Estimated by a model fitted to DFT

Rh(111) on LiCl(110) (rock salt structure) by estimated r²SCAN+rVV10 (remark: this method failed a lab check: a work of adhesion's change between two substrates) -> ideal work of separation 0.66 J/m²